# Machine-learning estimates for real and hypothetical materials (not calculations)

crystal, symmetry, system, method, remark, defect formation enthalpy with the Fermi energy at midgap [eV]
Bi3InO6, No. 148, "Ge replacing Bi, in the growth regime where the defect forms most readily", ML-r2SCAN with HSE06 band edges, further charges may be stable, 1.46